Estimates, from a fitted model

For each compound: ML-estimated formation enthalpy [eV per atom]; ML-estimated volume per atom [Å³]
B2 Ba1 O6 Rb4 is -2.4 18.55
Br1 I1 Zn1 is -0.9 33.7
Al1 Na1 is -0.06 22.8
EuAl2.61Ga1.39 is -0.44 20.9
B2 Li2 is -0.27 10.33
RbIBr2 is -1.1 37.8
As2 Mg1 is -0.41 23.9
Cr3 H2 O8 Rb2 is -1.9 13.80
sodium bismuth tetrafluoride is -2.6 14.33
RhOs2 is 0.01 13.86
Fe1 Hf1 is -0.29 15.66
Co2 O8 Si3 is -2.6 10.94
dimanganese trisulfide is -0.80 18.48
Cs2 In2 Se5 is -1.0 34.3
Al2 Br3 Ho3 Li2 O7 is -3.2 15.16
Mn7GeO12 is -2.0 10.29
SmIO is -3.0 24.8
Dy2 O7 Zr2 is -3.8 13.15
Bi1 Sr3 is -0.67 40.3
Sm2O2(SiN2) is -2.6 13.96
Re3Sb7 is 0.02 21.9
Hf1 S4 Ti1 is -1.6 20.7
Nb2 O8 W1 is -2.6 13.82
Se0.94Te0.06 is 0.02 27.7